crystal; space group; functional; cohesive energy including spin-orbit coupling [eV per atom]
TlScW2O8; P2/c; ML-r2SCAN; 6.15
Cu4Ir15Al; P4/mmm; ML-r2SCAN; 5.74
Sn3Au2Zn9; Pmmn; ML-r2SCAN; 2.13
Ir3NiSr2Si4; P-4m2; ML-r2SCAN; 5.35
BiAlCa4; C2/c; ML-r2SCAN; 2.70
Pt2NiSe4; C2/m; ML-r2SCAN; 3.84
Y2Pd4Pt2B; P4/mmm; ML-r2SCAN; 5.50
In2HgTl2I6; C2/m; ML-r²SCAN+rVV10; 1.99
PdIrCa; Imma; ML-r2SCAN; 4.80
Fe3V2Sc3Hf3Sb; F-43m; ML-r2SCAN; 4.80
Pd6GeSb; P4/mmm; ML-r2SCAN; 4.23
In2PtS4; Fd-3m; ML-r2SCAN; 3.60